Estimated by a model fitted to DFT

Nb3B4 (001) with a Fe3Al2Si4 (001) overlayer was studied in estimated r2SCAN+rVV10, where its work of separation equals 4.59 J/m².
LaPd3 (111) with a CaAg (010) overlayer was studied in estimated r2SCAN+rVV10, where its work of separation equals 1.83 J/m².
Pnma PdSi(011) on R-3m RbLuSe2(0001) was studied in estimated r2SCAN+rVV10 (remark: this method failed a lab check: work of separation), where its work of separation equals 0.42 J/m².
Within estimated r2SCAN+rVV10, P4/nmm ZrSiS(001) on R-3c Fe2O3(0001) (remark: this method failed a lab check: work of separation) is found to have a work of separation of 0.62 J/m².
Within estimated r2SCAN+rVV10, CuScS2 (11-20) with a Cs2HgO2 (001) overlayer is found to have a work of separation of 0.72 J/m².
Within estimated r2SCAN+rVV10, C2/m Hf2Te(100) on Fm-3m NiSi2(111) is found to have a work of separation of 2.03 J/m².
Within estimated r2SCAN+rVV10, TiH2 (101) with a SrMg (110) overlayer is found to have a work of separation of 1.33 J/m².
Within estimated r2SCAN+rVV10, Ba2PbO4 (112) with a GaS (0001) overlayer is found to have a work of separation of 0.29 J/m².
NiAl (111) with a RuO2 (101) overlayer was studied in estimated r2SCAN+rVV10, where its work of separation equals 3.36 J/m².
VRh3 (100) with a hexagonal La (0001) overlayer was studied in estimated r2SCAN+rVV10, where its work of separation equals 3.76 J/m².
NiSi (001) with a HoTl (100) overlayer was studied in estimated r2SCAN+rVV10, where its work of separation equals 3.38 J/m².
SnNb2O6 (100) with a monoclinic MoO2 (10-1) overlayer was studied in estimated r2SCAN+rVV10 (remark: this method failed a lab check: work of separation), where its work of separation equals 0.53 J/m².
Within estimated r2SCAN+rVV10, CuAlTe2 (110) with a HfSi (001) overlayer (remark: this method failed a lab check: work of separation) is found to have a work of separation of 1.24 J/m².
NiSi2 (110) with a Sr2Ru3O10 (10-1) overlayer was studied in estimated r2SCAN+rVV10, where its work of separation equals 2.94 J/m².
Within estimated r2SCAN+rVV10, Be (0001) bonded to ε-TaN-structured TaN (11−20) (remark: this method has passed no lab check, and failed one on pairs that react) is found to have a work of separation of 1.95 J/m².
Within estimated r2SCAN+rVV10, SrMg2Sb2 (0001) with a Ta4N5 (100) overlayer (remark: this method failed a lab check: work of separation) is found to have a work of separation of 1.34 J/m².
Within estimated r2SCAN+rVV10, BaMoO4 (101) with a Sn (101) overlayer (remark: this method failed a lab check: work of separation) is found to have a work of separation of 0.35 J/m².
Within estimated r2SCAN+rVV10, Ir (001) bonded to SrMoO3 (110) (remark: this method has passed no lab check, and failed one on pairs that react) is found to have a work of separation of 2.86 J/m².
Within estimated r2SCAN+rVV10, P-3m1 Ag2BaS2(0001) on P63/mmc WSe2(0001) is found to have a work of separation of 0.5 J/m².
Within estimated r2SCAN+rVV10, P4/nmm ZrSiS(001) on Fd-3m Bi2Ru2O7(110) is found to have a work of separation of 1.5 J/m².
Within estimated r2SCAN+rVV10, Pd4S (100) with a Ti (10-11) overlayer is found to have a work of separation of 5.3 J/m².
BiInO3 (100) with a Ti3B4 (001) overlayer was studied in estimated r2SCAN+rVV10 (remark: this method failed a lab check: work of separation), where its work of separation equals 2.97 J/m².
Within estimated r2SCAN+rVV10, Mo2GaC (10-10) with a NdCd (110) overlayer is found to have a work of separation of 2.08 J/m².
I41/amd Sn(101) on P4/mmm MnGa(001) was studied in estimated r2SCAN+rVV10, where its work of separation equals 2.5 J/m².